Estimates for ideal, clean interfaces

At the ML-r2SCAN+rVV10 level, Pnma Ir2Si(100) with a P6_3/mmc TaS2(0001) overlayer shows a work of interfacial separation of 1.86 J m⁻².

At the ML-r2SCAN+rVV10 level, Fm-3m K2Se(111) with a P6_422 TaSi2(0001) overlayer (remark: this method failed a lab check: work of separation) shows a work of interfacial separation of 0.46 J m⁻².

According to ML-r2SCAN+rVV10, P6_3mc CdS(11-20) with a P2_1/m Zn3Mo2O9(101) overlayer has a work of interfacial separation of 0.51 J m⁻².

At the ML-r2SCAN+rVV10 level, Pbcn Mo2C(111) on I41/amd WB(001) shows a work of interfacial separation of 4.06 J m⁻².

According to ML-r2SCAN+rVV10, Pm-3m YAg(110) on Fm-3m HoS(100) has a work of interfacial separation of 1.41 J m⁻².

At the ML-r2SCAN+rVV10 level, Fm-3m Ag(100) with a P6/mmm HfB2(10-11) overlayer shows a work of interfacial separation of 2.51 J m⁻².

At the ML-r2SCAN+rVV10 level, Cmcm CaAg(001) on P213 CoSi(100) shows a work of interfacial separation of 2.17 J m⁻².

At the ML-r2SCAN+rVV10 level, P6_3/mmc NiSb(10-10) with a Fm-3m YPo(100) overlayer shows a work of interfacial separation of 1.38 J m⁻².

According to ML-r2SCAN+rVV10, Pnnm Pd2B(010) on P42/mnm MoO2(001) has a work of interfacial separation of 1.74 J m⁻².

At the ML-r2SCAN+rVV10 level, P3_121 IrGe4(10-10) with a Fm-3m Co(100) overlayer shows a work of interfacial separation of 3.43 J m⁻².

At the ML-r2SCAN+rVV10 level, I4/mmm K2HgO2(110) with a Pnma Pt3Ge2(100) overlayer (remark: this method failed a lab check: work of separation) shows a work of interfacial separation of 1 J m⁻².

According to ML-r2SCAN+rVV10, Im-3m Li(100) with an I4/mmm Pt2Si(101) overlayer has a work of interfacial separation of 2.77 J m⁻².

At the ML-r2SCAN+rVV10 level, R3m BaTiO3(11-20) with a Fm-3m Cu(110) overlayer (remark: this method failed a lab check: work of separation) shows a work of interfacial separation of 1.03 J m⁻².

According to ML-r2SCAN+rVV10, Immm Ti3B4(001) on P6/mmm MgB2(10-10) has a work of interfacial separation of 5.28 J m⁻².

According to ML-r2SCAN+rVV10, Fm-3m Rb2Te(110) on Imma SiB3(010) has a work of interfacial separation of 1.21 J m⁻².

According to ML-r2SCAN+rVV10, Pm-3m TiIr3(100) with an I4_1/amd Mo2N(101) overlayer has a work of interfacial separation of 5.76 J m⁻².